compound; space group; system; method; remark; result
Mo3Ge contact to gallium nitride (0001); -; -; ML-r2SCAN with HSE06 band edges; this method failed a lab check; n-type SBH 0.96 eV
amorphous Al52S26Se22; -; -; ML-r2SCAN+rVV10; a learned potential made the glass; formation energy per atom (E_form) -0.84 eV/atom
Mg2CdZn2O5; I-4m2, No. 119; V_O^× center, O-rich; ML-DFT-HSE06; -; energy of formation 3.44 eV
HfGa3 on O-terminated diamond(110); -; -; ML-r2SCAN with HSE06 band edges; this method failed a lab check; n-type SBH 3.33 eV